Approximate values: calculated results with some random noise added.

The vacancy formation energy obtained with approximate r²SCAN for Ag migration by the vacancy mechanism in Ti (P63/mmc, hcp, on Ti's site, paired with a vacancy of Ti) is about 2.53 eV.
For migration of the As interstitial in θ-aluminum(III) oxide (No. 12, q = -1), we find the approximate HSE06 migration barrier (along [0 1 0]) to be about 0.2 eV.
Within the approximate r²SCAN approximation, the lowest energy found relative to the nearest pair (charge 0, 4.03 Å apart) for the (N_O–Si_In) defect complex in bixbyite diindium trioxide (No. 206) takes the value 0.29 eV.
In the approximate r²SCAN+rVV10 description of 1L ZrS2 supported on Pt(110) (remark: the sheet didn't stay whole), the unrelaxed work of separation is about 2.18 J/m².
Within the approximate r²SCAN+rVV10 with HSE06 band edges approximation, the conduction offset (film less substrate) for the Y3Al5O12(110) (Ia-3d)/TiPtSn(110) (F-43m) heterojunction takes the value about 1.51 eV.
Based on approximate HSE06 with spin–orbit coupling, the electron barrier from the first layer into the second for In0.625Ga0.375P/AlAs0.5P0.5 on GaAs(001) is estimated at -0.01 eV.
What does approximate r²SCAN give for the vacancy formation energy of diffusion of Al-site Mo via Al vacancies in fcc aluminium (No. 225)? 0.99 eV.
Density functional theory with approximate HSE06 puts the binding energy (positive if they attract) (Fermi level at the conduction band's bottom) for the (Al_La–F_O) defect complex in hexagonal lanthanum sesquioxide (No. 164) (remark: a level of Al_La–F_O(-1) may be missing) at about 0.25 eV.
If approximate r²SCAN+rVV10 is used for the rock salt-structured HfC(001)/Nb(110) interface, the resulting work of separation is 3.4 J/m².
